Output of a DFT surrogate for known or invented materials (not calculations)

Within ML-HSE06 with spin–orbit coupling, a MgSe<sub>0.375</sub>S<sub>0.625</sub>/Mg<sub>0.875</sub>Cd<sub>0.125</sub>Se heterostructure, (001) orientation, at the in-plane lattice constant of GaAs (remark: this method failed a lab check) is found to have a valence band lineup (MgS<sub>0.625</sub>Se<sub>0.375</sub> measured from Cd<sub>0.125</sub>Mg<sub>0.875</sub>Se) of -0.52 eV.
Si0.8125Ge0.1875/Si0.4375Ge0.5625 on Si0.75Ge0.25(001) was studied in ML-HSE06 with spin–orbit coupling (remark: this method failed a lab check), where its valence band lineup (Si<sub>0.8125</sub>Ge<sub>0.1875</sub> measured from Si<sub>0.4375</sub>Ge<sub>0.5625</sub>) equals -0.37 eV.
a Ga<sub>0.5625</sub>Al<sub>0.4375</sub>Sb/In<sub>0.5</sub>Al<sub>0.5</sub>As<sub>0.75</sub>P<sub>0.25</sub> heterostructure, (001) orientation, at the in-plane lattice constant of GaSb was studied in ML-HSE06 with spin–orbit coupling (remark: this method failed a lab check), where its valence band lineup (Al<sub>0.4375</sub>Ga<sub>0.5625</sub>Sb measured from In<sub>0.5</sub>Al<sub>0.5</sub>As<sub>0.75</sub>P<sub>0.25</sub>) equals 0.56 eV.
Within ML-HSE06 with spin–orbit coupling, a Hg<sub>0.1875</sub>Cd<sub>0.125</sub>Mg<sub>0.6875</sub>S/Ge<sub>0.78125</sub>Si<sub>0.21875</sub> heterostructure, (001) orientation, at the in-plane lattice constant of GaAs (remark: this method failed a lab check) is found to have a valence band lineup (Hg<sub>0.1875</sub>Cd<sub>0.125</sub>Mg<sub>0.6875</sub>S measured from Si<sub>0.21875</sub>Ge<sub>0.78125</sub>) of -2.10 eV.
Within ML-HSE06 with spin–orbit coupling, a GaSb<sub>0.6875</sub>As<sub>0.3125</sub>/Ga<sub>0.9375</sub>Al<sub>0.0625</sub>Sb heterostructure, (001) orientation, at the in-plane lattice constant of InAs (remark: this method failed a lab check) is found to have a valence band lineup (GaAs<sub>0.3125</sub>Sb<sub>0.6875</sub> measured from Al<sub>0.0625</sub>Ga<sub>0.9375</sub>Sb) of -0.04 eV.
an Al<sub>0.375</sub>In<sub>0.625</sub>As/Al<sub>0.8125</sub>In<sub>0.1875</sub>As heterostructure, (001) orientation, at the in-plane lattice constant of InP was studied in ML-HSE06 with spin–orbit coupling (remark: this method failed a lab check), where its valence band lineup (In<sub>0.625</sub>Al<sub>0.375</sub>As measured from In<sub>0.1875</sub>Al<sub>0.8125</sub>As) equals 0.17 eV.
Within ML-HSE06 with spin–orbit coupling, a Hg<sub>0.125</sub>Mg<sub>0.875</sub>Se<sub>0.0625</sub>Te<sub>0.9375</sub>/Mg<sub>0.375</sub>Hg<sub>0.625</sub>Te heterostructure, (001) orientation, at the in-plane lattice constant of CdTe (remark: this method failed a lab check) is found to have a valence band lineup (Hg<sub>0.125</sub>Mg<sub>0.875</sub>Se<sub>0.0625</sub>Te<sub>0.9375</sub> measured from Hg<sub>0.625</sub>Mg<sub>0.375</sub>Te) of -0.56 eV.
a GaSb<sub>0.0625</sub>As<sub>0.9375</sub>/Al<sub>0.25</sub>Ga<sub>0.75</sub>P<sub>0.6875</sub>Sb<sub>0.3125</sub> heterostructure, (001) orientation, at the in-plane lattice constant of AlAs<sub>0.9375</sub>Sb<sub>0.0625</sub> was studied in ML-HSE06 with spin–orbit coupling (remark: this method failed a lab check), where its valence band lineup (GaAs<sub>0.9375</sub>Sb<sub>0.0625</sub> measured from Al<sub>0.25</sub>Ga<sub>0.75</sub>P<sub>0.6875</sub>Sb<sub>0.3125</sub>) equals 0.04 eV.